Neural-network predictions for materials that may not exist (not calculations)

ML-r2SCAN+rVV10 run on amorphous Al74Mo11La10Si5 oxide (remark: a learned potential made the glass) finished: Young's modulus of elasticity = 124 GPa
ML-r2SCAN+rVV10 run on amorphous Ba16C15H22Zn47 (ρ = 2.380 g/cm³) (remark: a learned potential made the glass) finished: Young's modulus of elasticity = 72 GPa
ML-r2SCAN+rVV10 run on amorphous Si0.76Zr0.24OxNy (N/(N+O) = 0.18) (remark: a learned potential made the glass) finished: Young's modulus of elasticity = 95 GPa
ML-r2SCAN+rVV10 run on amorphous In0.48Ga0.34Zn0.18O1.41 (remark: a learned potential made the glass) finished: Young's modulus of elasticity = 107 GPa
ML-r2SCAN+rVV10 run on amorphous Ti0.47La0.43Ge0.1O1.785 (remark: a learned potential made the glass) finished: Young's modulus of elasticity = 94 GPa
ML-r2SCAN+rVV10 run on amorphous Se72Te28 (remark: a learned potential made the glass) finished: Young's modulus of elasticity = 14.5 GPa
ML-r²SCAN run on amorphous Hf20Ti7Zr73 (remark: a learned potential made the glass; the modulus is about 15% above a fully relaxed glass's) finished: Young's modulus of elasticity = 67 GPa
ML-r2SCAN+rVV10 run on amorphous Hf0.28B0.27Sn0.24Ba0.21O1.655 (remark: a learned potential made the glass) finished: Young's modulus of elasticity = 78 GPa